Machine-learning estimates, not calculations

Q: What does ML-estimated r²SCAN+rVV10 give for P-3m1 Ac2O3(0001) on Pnma BaH2(001)?
A: The work of separation is 0.8 J/m².

Task: estimate the ML-estimated r²SCAN+rVV10 result for tetragonal CuMnAs(100) grown on rhombohedral Sb(01-15).
Answer: work of separation 1.2 J/m²

Q: What does ML-estimated r²SCAN+rVV10 give for trirutile MgTa2O6(100) grown on cubic SrTe(100)?
A: The work of separation is 0.8 J/m².

Task: estimate the ML-estimated r²SCAN+rVV10 result for orthorhombic Nb2B3(010) grown on hexagonal LaBr3(10-10) (remark: this method failed a lab check: work of separation).
Answer: work of separation 0.7 J/m²

Task: estimate the ML-estimated r²SCAN+rVV10 result for Re(0001) in contact with Si3N4(10−10) (β-silicon nitride structure) (remark: this method failed its lab check).
Answer: work of separation 2.7 J/m²

Task: estimate the ML-estimated r²SCAN+rVV10 result for Pt(111) in contact with Sr-terminated SrZrO3(010) (orthorhombic perovskite structure) (remark: this method failed a lab check: a work of adhesion's change between two substrates).
Answer: work of separation 1.2 J/m²

Q: What does ML-estimated r²SCAN+rVV10 give for cubic ScAl3(100) grown on cubic ZnGa2O4(100) (remark: this method failed a lab check: work of separation)?
A: The work of separation is 2.9 J/m².

Task: estimate the ML-estimated r²SCAN+rVV10 result for cubic HfB12(111) grown on monoclinic NbSb2(001).
Answer: work of separation 4.1 J/m²

Q: What does ML-estimated r²SCAN+rVV10 give for Pm-3m CsPbF3(100) on F-43m GaP(100)?
A: The work of separation is 0.6 J/m².

Q: What does ML-estimated r²SCAN+rVV10 give for B2 TiRe(100) grown on orthorhombic LaAsTe(101) (remark: this method failed a lab check: work of separation)?
A: The work of separation is 2 J/m².

Task: estimate the ML-estimated r²SCAN+rVV10 result for cubic Pd3Sn(110) grown on bcc Na(111).
Answer: work of separation 1.8 J/m²

Q: What does ML-estimated r²SCAN+rVV10 give for orthorhombic CrB(010) grown on cubic Co2MnSi(111)?
A: The work of separation is 5.2 J/m².

Q: What does ML-estimated r²SCAN+rVV10 give for P4/mmm PdHg(101) on Fd-3m LiGa(111)?
A: The work of separation is 1.4 J/m².

Task: estimate the ML-estimated r²SCAN+rVV10 result for orthorhombic AlGaN2(010) [wurtzite (10-10)] grown on 6H SiC(0001)B.
Answer: work of separation 3 J/m²

Task: estimate the ML-estimated r²SCAN+rVV10 result for P4/mmm CuAu(001) on P21 Te2O5(001) (remark: this method failed a lab check: work of separation).
Answer: work of separation 1.3 J/m²

Q: What does ML-estimated r²SCAN+rVV10 give for P213 PdGa(111) on P63/mmc InSe(0001) (remark: this method failed a lab check: work of separation)?
A: The work of separation is 1 J/m².

Q: What does ML-estimated r²SCAN+rVV10 give for L12 HfIr3(111) grown on C15 ScNi2(100)?
A: The work of separation is 4.5 J/m².

Task: estimate the ML-estimated r²SCAN+rVV10 result for scheelite-type CaZnF4(001) grown on orthorhombic GeAsSe(001).
Answer: work of separation 0.4 J/m²

Task: estimate the ML-estimated r²SCAN+rVV10 result for rhombohedral Bi(0001) grown on orthorhombic InSbS3(001) (remark: this method failed a lab check: work of separation).
Answer: work of separation 0.3 J/m²

Q: What does ML-estimated r²SCAN+rVV10 give for Im-3m Ir3Ge7(100) on I4/mmm Ba2PbO4(001) (remark: this method failed a lab check: work of separation)?
A: The work of separation is 1.7 J/m².

Q: What does ML-estimated r²SCAN+rVV10 give for La(001) on TaN(10−11) (ε-TaN structure) (remark: this method has passed no lab check, and failed one on pairs that react)?
A: The work of separation is 2.7 J/m².

Task: estimate the ML-estimated r²SCAN+rVV10 result for Fd-3m Bi2Ir2O7(111) on Im-3m Fe(111).
Answer: work of separation 2.9 J/m²

Task: estimate the ML-estimated r²SCAN+rVV10 result for trigonal CaZn2As2(0001) grown on rhombohedral AlF3(01-12).
Answer: work of separation 0.3 J/m²

Task: estimate the ML-estimated r²SCAN+rVV10 result for cubic LaRh2(111) grown on orthorhombic LaGaO3(110) (remark: this method failed a lab check: work of separation).
Answer: work of separation 2.3 J/m²

Q: What does ML-estimated r²SCAN+rVV10 give for orthorhombic NiSi(001) grown on hexagonal YCu5(0001)?
A: The work of separation is 3.2 J/m².

Q: What does ML-estimated r²SCAN+rVV10 give for Pb(001) in contact with RuB2(110) (ruthenium diboride structure) (remark: this method has passed no lab check, and failed one on pairs that react)?
A: The work of separation is 1.6 J/m².

Task: estimate the ML-estimated r²SCAN+rVV10 result for V(110) in contact with MoO2(100) (tugarinovite structure) (remark: this method has passed no lab check, and failed one on pairs that react).
Answer: work of separation 3.9 J/m²

Task: estimate the ML-estimated r²SCAN+rVV10 result for hexagonal Mg(0001) grown on tetragonal TiH2(101).
Answer: work of separation 1.8 J/m²

Q: What does ML-estimated r²SCAN+rVV10 give for cubic HfRu(100) grown on hexagonal ScB2(11-20)?
A: The work of separation is 4.6 J/m².

Task: estimate the ML-estimated r²SCAN+rVV10 result for cubic CdTe(110) grown on hexagonal CdS(11-20).
Answer: work of separation 0.2 J/m²

Task: estimate the ML-estimated r²SCAN+rVV10 result for tetragonal Ti5Te4(100) grown on palmierite-type Ba3V2O8(0001) (remark: this method failed a lab check: work of separation).
Answer: work of separation 0.2 J/m²

Task: estimate the ML-estimated r²SCAN+rVV10 result for Im-3m W(110) on Pmc21 AlGaN2(100) [wurtzite (11-20)] (remark: this method failed a lab check: work of separation).
Answer: work of separation 3 J/m²